* Pd(111)/1L Bi2Te3 junction: ML-r2SCAN+rVV10 unrelaxed work of separation 1.86 J/m²
* Re-doped Pt at 550 K: ML-r2SCAN meta-GGA free energy of segregation to grain boundaries -0.01 eV
* ZrMgN2 (R-3m), Li_i: ML-HSE06 hybrid DFT (remark: further charges may be stable) transition level above valence band (+1/0) 2.03 eV
* Zn (I41/amd), dilute Rh solute: ML-r2SCAN meta-GGA heat of solution from its element -1.05 eV
* ThCuPSe (P3m1): ML-r2SCAN+D4 shear modulus 31.0 GPa
* MoNiO3 (Pnma): ML-r2SCAN meta-GGA bulk modulus 217 GPa
* Ca3YB16Pd4 (Pmc21), (010) surface: an ML model of the study of adsorption in HSE06+D4 (starting from r2SCAN's structures) adsorption energy of O by HSE06+D4 -1.33 eV
* Ti-doped hcp-Co at 550 K: ML-r2SCAN meta-GGA free energy of segregation to grain boundaries -0.32 eV
* ScB12 on c-BN(001): ML-r2SCAN with HSE06 band edges (remark: this method failed a lab check) electron barrier 3.05 eV
* Nb2Cu3Te2Se4S (R-3m): ML-r2SCAN+rVV10 estimated band gap 0.00 eV
* AlSrKF6 (P21/c): ML-r2SCAN meta-GGA bulk modulus 50.0 GPa
* Rh(110)/1L WSi2N4 junction: ML-r2SCAN+rVV10 with HSE06 band edges (remark: this method failed a lab check) electron barrier 0.72 eV